Surrogate-model predictions

Compound  Space group  System  Theory  Kinetic barrier to long-range diffusion [eV]
HfO2  Pca21  Ru migration by the interstitial mechanism, polar orthorhombic, charge 0  ML-predicted r2SCAN  1.86